Task: estimate the ML-r²SCAN+rVV10 with HSE06 band edges result for the Cr(110)–ZnF2(110) (rutile structure) interface.
Answer: φBn 1.5 eV

Q: What does ML-r²SCAN give for amorphous Si0.45Ca0.26Ge0.2B0.09O1.071N0.416 (remark: a learned potential made the glass)?
A: The static k value is 8.

Task: estimate the ML-r²SCAN with hybrid band edges result for amorphous Hf0.6Mg0.4O1.6 on monolayer MoSe2 (remark: a learned potential made the glass; this method failed a lab check).
Answer: conduction band offset (Hf0.6Mg0.4O1.6 relative to MoSe2) 2.5 eV

Task: estimate the ML-r²SCAN+rVV10 result for the Be(0001)–TaN(11−20) (ε-TaN structure) interface (remark: this method failed a lab check).
Answer: ideal work of separation 2.1 J/m²

Task: estimate the ML-r²SCAN+rVV10 with HSE06 band edges result for the Tl(0001)–HfO2(001) (baddeleyite structure) interface.
Answer: φBn 1.4 eV

Task: estimate the ML-r²SCAN result for a (012) slab of Al5 Ti3 [Pmmm].
Answer: specific surface energy 1.7 J/m²

Q: What does ML-r²SCAN+U and HSE06 give for KLiMnO2 [C2/m]?
A: The static εr is 9.

Q: What does ML-r²SCAN give for crystalline Ca3HfN4 deposited on a-ZrO2 (remark: a learned potential made the glass)?
A: The unrelaxed work of adhesion is 3.3 J/m².